| compound | space group | functional | colour CIELAB (L*) |
|---|---|---|---|
| C4 Na1 | R$\bar{3}$m | ML-r2SCAN | 70.7 |
| Ba2Sr9Ga2Bi4P2 | C2/m | ML-r²SCAN+rVV10 | 64.9 |
| YZn2Pd | Cmcm | ML-r2SCAN | 80.4 |
| Ta2Ti2V6CuW3 | Amm2 | ML-r2SCAN | 80.3 |
| ScCuIn2 | Cmcm | ML-r2SCAN | 77.8 |
| Os4 Ti5 | R$\bar{3}$ | ML-r2SCAN | 80.4 |
| Sc4In3Se | I4/mmm | ML-r2SCAN | 76.3 |
| Ge2 Mg1 Rh1 Sr1 | I$\bar{4}$m2 | ML-r2SCAN | 70.3 |
| Ga2 Gd1 Pd1 | Cmcm | ML-r2SCAN | 77.6 |
| CaAgZnAs2 | P3m1 | ML-r2SCAN | 57.0 |
| Rb3Ti9Zn4Bi5 | P63/mmc | ML-r2SCAN | 72.3 |
| Cu1 Ga12 Mg3 | P4/mmm | ML-r2SCAN | 95.5 |